Surrogate-model predictions

With surrogate r2SCAN+rVV10, we obtain for a Pt$_{3}$Ge(101)/Si$_{2}$CN$_{4}$(100) junction (remark: this method failed a lab check: work of separation) a work of separation (WoS) of 1.5 J/m^2.

Calculations on a NbC(100)/ZrGe$_{2}$(010) junction with surrogate r2SCAN+rVV10 yield a work of separation (WoS) of 2 J/m^2.

Calculations on a GaAs(110)/AgAlS$_{2}$(103) junction with surrogate r2SCAN+rVV10 yield a work of separation (WoS) of 0.7 J/m^2.

With surrogate r2SCAN+rVV10, we obtain for a LaMg$_{3}$(110)/Fe$_{2}$B(001) junction a work of separation (WoS) of 2.7 J/m^2.

Calculations on a Pt(111)/Cu$_{2}$HgSiS$_{4}$(010) junction with surrogate r2SCAN+rVV10 (remark: this method failed a lab check: work of separation) yield a work of separation (WoS) of 1.5 J/m^2.

With surrogate r2SCAN+rVV10, we obtain for a Pd$_{2}$Si(0001)/CoSi$_{2}$(111) junction a work of separation (WoS) of 3 J/m^2.

Calculations on a Pd(100)/Zr(10$\bar{1}$1) junction with surrogate r2SCAN+rVV10 yield a work of separation (WoS) of 5.3 J/m^2.

Calculations on Fd-3m HfW2(111) on P63/mmc Co(10-10) with surrogate r2SCAN+rVV10 yield a work of separation (WoS) of 4.8 J/m^2.

With surrogate r2SCAN+rVV10, we obtain for a ZrS(001)/FePt(101) junction a work of separation (WoS) of 1.5 J/m^2.

Calculations on Sb(0001) bonded to PtCoO$_{2}$(11$\bar{2}$0) with surrogate r2SCAN+rVV10 (remark: this method has passed no lab check, and failed one on pairs that react) yield an interfacial cleavage energy of 1.4 J/m^2.

Calculations on a HfB$_{2}$(11$\bar{2}$0)/Ir$_{3}$Si(001) junction with surrogate r2SCAN+rVV10 yield a work of separation (WoS) of 5.1 J/m^2.

Calculations on a Fe$_{4}$N(100)/Si(100) junction with surrogate r2SCAN+rVV10 (remark: this method failed a lab check: work of separation) yield a work of separation (WoS) of 4.4 J/m^2.